Estimated by a model fitted to DFT

* C2 Ni₅Ge₃(110)/P6₃/mmc MnAs(10-10) interface: surrogate r2SCAN+rVV10 work of separation 2.1 J/m²
* Ce(001) on TaN-ended Ta2N(−12−11) (ε-Fe2N structure): surrogate r2SCAN+rVV10 (remark: this method has passed no lab check, and failed one on pairs that react) work of separation 2.8 J/m²
* Pt₃Sn(111)/C49-type ZrSi₂(001) interface: surrogate r2SCAN+rVV10 (remark: this method has passed no lab check, and failed one on pairs that react) work of separation 3.3 J/m²
* I4/mmm Pt₂Si(101)/P4₂/mnm MoO₂(001) interface: surrogate r2SCAN+rVV10 work of separation 1.6 J/m²
* P6/mmm LaCu₂(0001)/P6₃/mmc LaSeF(10-12) interface: surrogate r2SCAN+rVV10 (remark: this method failed a lab check: work of separation) work of separation 1.3 J/m²
* Pm-3m PrHg(110)/I4/mmm Bi₂O₂Se(101) interface: surrogate r2SCAN+rVV10 (remark: this method failed a lab check: work of separation) work of separation 1.8 J/m²
* Fd-3m TiW(110) [bcc (110)]/Fd-3m YRh₂(111) interface: surrogate r2SCAN+rVV10 work of separation 3.6 J/m²
* I4/mmm Y2BiO2(101) on Fd-3m Si(111): surrogate r2SCAN+rVV10 (remark: this method failed a lab check: work of separation) work of separation 2 J/m²
* R-3m KPrO₂(0001)/C2/m AlNbO₄(001) interface: surrogate r2SCAN+rVV10 work of separation 0.6 J/m²
* P4/mbm V₃B₂(110)/Fm-3m Rh(111) interface: surrogate r2SCAN+rVV10 work of separation 6 J/m²
* Fm-3m ZrB₁₂(111)/Pm-3m PrCd(100) interface: surrogate r2SCAN+rVV10 work of separation 3.9 J/m²
* P-3m1 TiS₂(0001)/P6₃mc BeO(0001)A interface: surrogate r2SCAN+rVV10 work of separation 0.3 J/m²
* P-3m1 PtTe₂(0001)/Pnma BaCO₃(100) interface: surrogate r2SCAN+rVV10 (remark: this method failed a lab check: work of separation) work of separation 0.3 J/m²
* P-3m1 Co₂AlSi₂(11-20)/Fd-3m LuIr₂(110) interface: surrogate r2SCAN+rVV10 work of separation 4.1 J/m²
* Pbcm PbO(100)/P-3m1 HfS₂(0001) interface: surrogate r2SCAN+rVV10 work of separation 0.3 J/m²
* Fm-3m Pd(100) on Ima2 Sr2In2O5(100): surrogate r2SCAN+rVV10 (remark: this method failed a lab check: work of separation) work of separation 1.8 J/m²